Surrogate-model predictions (not simulated directly).

With ML-r2SCAN meta-GGA, we obtain for a pair of Al_Ti and Ti_Al antisite defects in Ti5Al4 in P63/mcm (charge: 0) an energy to exchange two nearby atoms of 0.9 eV.
With ML-r2SCAN meta-GGA, we obtain for a pair of Zn_Cu and Cu_Zn antisite defects in Ba3Cu2Zn2As4 in P-3m1 (charge: 0) an energy to exchange two nearby atoms of 0.4 eV.
With ML-r2SCAN meta-GGA, we obtain for a pair of Pd_Cd and Cd_Pd antisite defects in Pd5CdSe in P4/mmm (charge: 0) an energy to exchange two nearby atoms of 1.6 eV.
Calculations on a pair of Pd_N and N_Pd antisite defects in Na2Pd(NO3)4 in P21/c (charge: 0) with ML-r2SCAN meta-GGA yield an energy to exchange two nearby atoms of 3.4 eV.
Calculations on Sc and Y on each other's sites in Y2Sc5Zr in Pbam (charge: 0) with ML-r2SCAN meta-GGA yield an energy to exchange two nearby atoms of 0.1 eV.
Calculations on a pair of Mo_Sn and Sn_Mo antisite defects in Sn2MoS6 in P42/mnm (charge: 0) with ML-r2SCAN+U yield an energy to exchange two nearby atoms of 0.9 eV.
Calculations on a pair of Mg_Zn and Zn_Mg antisite defects in MgZnSe2 in P21 (charge: 0) with ML-r2SCAN+rVV10 yield an energy to exchange two nearby atoms of -0.1 eV.
Calculations on a pair of Pt_Y and Y_Pt antisite defects in Y4Mg6GePt in R-3m (charge: 0) with ML-r2SCAN meta-GGA yield an energy to exchange two nearby atoms of 2.6 eV.
With ML-r2SCAN meta-GGA, we obtain for Be and Ga on each other's sites in Be3Ga2N4 in C2/c (charge: 0) an energy to exchange two nearby atoms of 0.7 eV.
Calculations on Pd and Sr on each other's sites in SrPd2Bi2 in C2/m (charge: 0) with ML-r2SCAN meta-GGA yield an energy to exchange two nearby atoms of 2.8 eV.
With ML-r2SCAN meta-GGA, we obtain for a pair of Si_Zn and Zn_Si antisite defects in Si3ZnC in Pm-3m (charge: 0) an energy to exchange two nearby atoms of 0.6 eV.
With ML-r2SCAN meta-GGA, we obtain for a pair of Zn_Si and Si_Zn antisite defects in Zn2SiO4 in Pnma (charge: 0) an energy to exchange two nearby atoms of 3.7 eV.